Neural-network predictions for known or invented materials (not calculations).

We ran ML-r2SCAN+rVV10 with HSE06 band edges on SrSn2As2(0001) (R-3m) on top of GaN(110) (F-43m) (remark: this method failed a lab check) and found that its ΦBn is 0.89 eV.

When Zn3Mg2Sr4 [C2/m, #12] is calculated with ML-DFT (r2SCAN), the bulk modulus B0 is 23.3 GPa.

When non-crystalline MgO-SiO2-TiO2 (39 mol% SiO2 and 13 mol% TiO2, balance MgO) is calculated with ML-DFT (r2SCAN) (remark: a learned potential made the glass), the energy of formation per atom is -2.96 eV/atom.

When SnBeSbAs [Cc, #9] is calculated with ML-r2SCAN+rVV10, the electron effective mass is 0.31 m_0.

We ran ML-r2SCAN and r2SCAN+rVV10 on Li5Mg2Mn2AlAs8P4 [Pmn21] and found that its total (electronic + ionic) dielectric constant is 15.2.

We ran ML-r2SCAN with HSE06's shift on amorphous Ti58B42 oxynitride with 40% N (remark: a learned potential made the glass; this method failed a lab check) and found that its estimated Tauc gap energy ET is 3.20 eV.

When TiSi2(001) (Fddd) on top of BeO(10-10) (P6_3mc) is calculated with ML-r2SCAN+rVV10 with HSE06 band edges (remark: this method failed a lab check), the ΦBn is 4.63 eV.

We ran ML-DFT (r2SCAN) on a Nb7Fe(114) slab [I4/mmm, #139] and found that its H adsorption energy (r2SCAN) is -1.06 eV.

When VMgSiO4 [Cmcm, #63] is calculated with ML-DFT (r2SCAN), the bulk modulus B0 is 167 GPa.

When the (100) surface of Cs2PAs [P21/c] is calculated with ML-r2SCAN+rVV10, the E_vac − E_VBM is 1.63 eV.

When ZnSb [P6_3/mmc, #194] is calculated with ML-DFT (r2SCAN), the ħω_p (r²SCAN) is 6.80 eV.

When a SnY4CsO2Te2(110) slab [F-43m, #216] is calculated with ML-DFT (r2SCAN), the surface energy σ is 0.46 J/m2.